Compound, Symmetry, Method, Remark, "Estimated smallest direct band-gap energy E_g,dir [eV]"
C26H38CuTb4O8, P1, ML-HSE06, 4f levels left out, 3.4
rhombohedral CuCr2O2Br, #166, ML-r2SCAN, -, 0.8
orthorhombic LaAgC2S6, #26, ML-HSE06, -, 3.3
rhombohedral IrNi2MgO6, #146, ML-r2SCAN+U, -, 0.4
monoclinic Mo2Cu3Sr4PO15, #4, ML-r2SCAN, -, 1.0
Sc2Si3O9, P-1, ML-HSE06, -, 6.4
CaSc6In5SnN13, Cc, ML-r2SCAN, -, 1.8
Cs4NiI6, R-3c, ML-r2SCAN, -, 1.8
Cu3GeO2F6, P-3m1, ML-r2SCAN+rVV10, -, 1.3
tetragonal Al2AgLiTe4, #82, ML-r2SCAN, -, 2.4
PbYCuS3, Pnma, ML-r2SCAN+rVV10, -, 1.8
trigonal Cr4Ta6Sr9Sb3O37, #164, ML-r2SCAN+U, -, 2.1